Calculated results with some random noise added

* o-HfO2 (Pca21), complex of a substitutional Sr impurity at the Hf site and a substitutional Y impurity at the Hf site (Sr_Hf–Y_Hf): approximate HSE06 hybrid DFT transition level ε(-1/0) measured from the VBM 1.01 eV
* α-Al2O3, complex of a substitutional F impurity at the O site and a substitutional La impurity at the Al site (F_O–La_Al): approximate HSE06 hybrid DFT transition level ε(-1/+1) measured from the VBM 7.16 eV